Surrogate-model predictions

According to ML-r2SCAN, Y(Hf) diffusing via V(Hf) carrying total charge -5 in monoclinic HfO2 has a migration energy of 2.74 eV.

At the surrogate HSE06 level, migration of interstitial Bi in Al2O3 (R-3c) (corundum, charge +5) shows a kinetic barrier to long-range diffusion of 4.59 eV.

According to estimated HSE06, Co on interstitial sites, q = +3 in ZnSe (F-43m) (zinc-blende) has a migration barrier of 0.86 eV.

At the ML-HSE06 level, Mn(i) with charge +3 in rhombohedral YOF shows an activation energy for migration of 1.98 eV.

According to ML-predicted HSE06, the I_O–V_O complex in the +3 charge state in SiO2 (α-quartz) has a rate-limiting migration barrier of 3.85 eV.

At the ML-predicted r2SCAN level, Cd_Ag + V_Ag complex in Ag (Fm-3m) (fcc) shows a kinetic barrier to long-range diffusion of 0.68 eV.

At the ML-estimated r2SCAN level, the interstitial W atom in charge state +1 in InGaZnO4 (P2/m) (ordered crystalline) shows a long-range migration barrier of 1 eV.

At the ML-predicted HSE06 level, In migration by the interstitial mechanism in SiC (F-43m) (3C, charge +1) shows a diffusion barrier of 2.4 eV.

At the estimated r2SCAN level, Zr atom at an interstitial site in charge state +1 in zinc-blende InP shows a migration energy of 1.63 eV.

According to estimated r2SCAN, vacancy-mediated Cu_N (V_N partner) in WC-type TaN has a migration energy of 4.71 eV.

According to ML-predicted r2SCAN, vanadium migration by the interstitial mechanism in ZrO2 (P42/nmc) (tetragonal, charge +1) has a migration barrier of 2.19 eV.

At the estimated r2SCAN level, vacancy-assisted Ti on Zn sites (with V_Zn) in the -2 charge state in ZnS (zinc-blende) shows a long-range migration barrier of 1.47 eV.

At the ML-r2SCAN level, the -3 state of Re_Ga–V_Ga pair in β-Ga2O3 shows a migration energy of 2.69 eV.

According to surrogate r2SCAN, the 0 state of interstitial Ti atoms in Ge (Fd-3m) (diamond-cubic) has a migration enthalpy of 1.22 eV.

At the surrogate r2SCAN level, interstitial tungsten diffusion in Sc2O3 (Ia-3) (bixbyite, charge +4) shows a long-range migration barrier of 2.21 eV.

At the surrogate r2SCAN level, He in interstitial configuration [0] in AlAs (F-43m) (zinc-blende) shows a migration enthalpy of 0.83 eV.